crystal; space group; functional; static dielectric constant κ
Zn3La4O9; Pnma; ML-r²SCAN; 28
Cd2Ba3I10; P21/c; ML-r2SCAN+rVV10 and HSE06; 10
Sr3VO5; Imma; ML-r2SCAN+U and HSE06; 26
Ca2NiTa2O8; C2/c; ML-r2SCAN+U and HSE06; 17